{"compound": "Sc2Pt on ZnO(000-1)", "method": "ML-r²SCAN with HSE06 band edges", "remark": "this method failed a lab check", "electron barrier [eV]": -0.1}
{"compound": "Ni3Sn4/BAs(001) stack", "method": "ML-r²SCAN with HSE06 band edges", "remark": "this method failed a lab check", "electron barrier [eV]": 1.4}
{"compound": "ScRu/InP(110) stack", "method": "ML-r²SCAN with HSE06 band edges", "remark": "this method failed a lab check", "electron barrier [eV]": 0.2}
{"compound": "ScRh/SiGe(100) stack", "method": "ML-r²SCAN with HSE06 band edges", "remark": "this method failed a lab check", "electron barrier [eV]": 0.4}
{"compound": "TiSi2 on ZnO(000-1)", "method": "ML-r²SCAN with HSE06 band edges", "remark": "this method failed a lab check", "electron barrier [eV]": 0.3}
{"compound": "Y5Si3 on c-BN(110)", "method": "ML-r²SCAN with HSE06 band edges", "remark": "this method failed a lab check", "electron barrier [eV]": 2.5}
{"compound": "Nb2Se/3C-SiC(100) stack", "method": "ML-r²SCAN with HSE06 band edges", "remark": "this method failed a lab check", "electron barrier [eV]": 0.3}
{"compound": "Ti5Sn3/O-terminated diamond(111) stack", "method": "ML-r²SCAN with HSE06 band edges", "remark": "this method failed a lab check", "electron barrier [eV]": 3.2}
{"compound": "Au2Bi/SiGe(100) stack", "method": "ML-r²SCAN with HSE06 band edges", "remark": "this method failed a lab check", "electron barrier [eV]": 0.8}
{"compound": "Ag3In/AlGaAs2(110) stack", "method": "ML-r²SCAN with HSE06 band edges", "remark": "this method failed a lab check", "electron barrier [eV]": 1.1}
{"compound": "TaPd2/InAlAs2(001) stack", "method": "ML-r²SCAN with HSE06 band edges", "remark": "this method failed a lab check", "electron barrier [eV]": 0.6}
{"compound": "Ti3Pd5/Si(100) stack, with S segregation", "method": "ML-r²SCAN with HSE06 band edges", "remark": "this method failed a lab check", "electron barrier [eV]": 0.5}